Estimates, from a fitted model

Columns: ML-estimated lattice constant c [Å]; ML-estimated volume per atom [Å³]
hexagonal CrN2 (space group P6/mmm), 4.859 7.9
Ag0.05Au0.95Sn (space group P63/mmc), 8.07 22
tetragonal Pd5Sn2Tm (space group I4/mmm), 9.44 17.3
Si2Pd15 (space group R-3), 6.67 14.5
tetragonal Cr4F13K (space group I-4), 9.89 12.9
hexagonal Fe4.75Mn0.25Ge3 (space group P63/mcm), 6.34 12.9
tetragonal FNa2O10ScSi4 (space group I4/m), 8.48 12.7
rhombohedral Mn0.34Zn0.66TiO3 (space group R-3), 11.86 10.8